Formula & Space group & Theory & Result \\
\hline
rhombohedral CdCl2(0001) on a cubic Si(110) substrate, fit 3 & - & ML-r²SCAN+rVV10 with HSE06 band edges & conduction band offset Ec(CdCl2) − Ec(Si) 0.28 eV \\
Ta2AuSe6 & C2/m, no. 12 & ML-r²SCAN+rVV10 & αs (opaque sample) 62.7 % \\